Estimates, from a fitted model

Columns: ML-estimated volume per atom V₀ [Å³]; ML-estimated linear thermal expansion coefficient [10⁻⁶ K⁻¹]
Pt₂Ru₂Ga₂Mn: 14.33, 11
LaSn₂.₉Te₀.₁: 27.7, 16
HoGePt: 18.89, 12
Si4TeH8Se2Cl4: 20.2, 25
GdAu2Cl8: 27.2, 24
LiH₄C₂Br₂IO₂: 16.85, 32
RbPH3O3F: 13.38, 31
CoMnCrGa: 12.40, 14
Gd₂TeSe₂: 29.2, 11
ScK₃F₆: 17.24, 26
RbCdI₀.₁₂Cl₂.₈₈: 28.1, 27
CoZr₂CsF₁₁: 16.05, 16
Fe₅La₁₀Cl₄: 27.4, 15
H₂Pt₃C₂I₂O₃: 18.57, 19
Fe3P8Pt: 13.58, 7.9
Sn₂AlLu: 23.0, 15